Calculated results with some random noise added

Formula & Symmetry & Case & Method & Remark & Result \\
\hline
monoclinic HfO2 & P21/c & Nb on Hf's site next to Si on Hf's site & approximate HSE06 & - & trap level E$_{t}$ − E$_{v}$ (0/+) 4.07 eV \\
bixbyite In$_{2}$O$_{3}$ & Ia$\bar{3}$ & carbon dopant on an oxygen site neighboring a gallium dopant on an indium site & approximate HSE06 & - & trap level E$_{t}$ − E$_{v}$ (3+/4+) 2.39 eV \\
HfO$_{4}$Zr & Pc & gallium dopant on a hafnium site neighboring a lanthanum dopant on a zirconium site, compositionally ordered alloy & approximate HSE06 & the host may rearrange around Ga_Hf–La_Zr(0) & trap level E$_{t}$ − E$_{v}$ (2-/0) 1.46 eV \\
α-Al2O3 & R-3c & C on O's site next to Ca on Al's site & approximate HSE06 & the host may rearrange around C_O–Ca_Al(+2); the host may rearrange around C_O–Ca_Al(+3) & trap level E$_{t}$ − E$_{v}$ (2+/3+) 2.22 eV \\
GaP & - & nitrogen dopant on a phosphorus site neighboring a vacant phosphorus site & approximate HSE06 & N_P–v_P can rearrange into a lower defect & trap level E$_{t}$ − E$_{v}$ (+/3+) 0.41 eV \\
GaN & - & arsenic dopant on a nitrogen site neighboring a magnesium dopant on a gallium site & approximate HSE06 & As_N–Mg_Ga can rearrange into a lower defect & trap level E$_{t}$ − E$_{v}$ (-/0) 1.24 eV \\
zircon-type HfO$_{4}$Si & - & fluorine dopant on an oxygen site neighboring a titanium dopant on a hafnium site & approximate HSE06 & - & trap level E$_{t}$ − E$_{v}$ (3-/-) 6.18 eV \\
AlAs & - & oxygen dopant on an arsenic site neighboring a vacant aluminum site & approximate HSE06 & - & trap level E$_{t}$ − E$_{v}$ (0/+) -0.37 eV \\
4H-SiC & P63mc & B on C's site next to N on C's site & approximate HSE06 & - & trap level E$_{t}$ − E$_{v}$ (0/+) 0.06 eV \\
Si2N2O & Cmc21 & Si vacancy & approximate HSE06 & a lower state of v_Si(+1) may be missing; v_Si can rearrange into a lower defect & trap level E$_{t}$ − E$_{v}$ (0/+) 1.25 eV \\
AlN & - & silicon dopant on an aluminum site neighboring the nitrogen self-interstitial & approximate HSE06 & - & trap level E$_{t}$ − E$_{v}$ (+/2+) 0.89 eV \\
diamond cubic Si & Fd-3m & P on Si's site next to a vacancy of Si & approximate HSE06 & - & trap level E$_{t}$ − E$_{v}$ (0/+) 0.4 eV \\
cubic BN & - & vacant boron site neighboring a hydrogen interstitial & approximate HSE06 & - & trap level E$_{t}$ − E$_{v}$ (0/+) 0.14 eV \\
cubic Y2O3 & Ia-3 & Ge on Y's site next to Si on Y's site & approximate HSE06 & the host may rearrange around Ge_Y–Si_Y(+4) & trap level E$_{t}$ − E$_{v}$ (3+/4+) 0.22 eV \\
AsGa & - & nitrogen dopant on an arsenic site neighboring a vacant arsenic site & approximate HSE06 & N_As–v_As can rearrange into a lower defect & trap level E$_{t}$ − E$_{v}$ (+/3+) -0.1 eV \\
C & Fd-3m & Si on C's site next to interstitial H & approximate HSE06 & Si_C–H_i(0) is lower with its parts further apart & trap level E$_{t}$ − E$_{v}$ (0/+) 2.22 eV \\
β-Ga2O3 & C2/m & Hf on Ga's site next to Zn on Ga's site & approximate HSE06 & - & trap level E$_{t}$ − E$_{v}$ (0/+) 0.72 eV \\
diamond-cubic Ge & Fd-3m & C on Ge's site next to interstitial H & approximate HSE06 & at or just beyond a band edge in HSE06 & trap level E$_{t}$ − E$_{v}$ (0/+) 0.23 eV \\
MgO & - & nitrogen dopant on an oxygen site neighboring a scandium dopant on a magnesium site & approximate HSE06 & - & trap level E$_{t}$ − E$_{v}$ (+/2+) 0.61 eV \\
monoclinic ZrO2 & P21/c & Ta on Zr's site next to a vacancy of Zr & approximate HSE06 & the host may rearrange around Ta_Zr–v_Zr(+1); the host may rearrange around Ta_Zr–v_Zr(0) & trap level E$_{t}$ − E$_{v}$ (0/+) 2.22 eV \\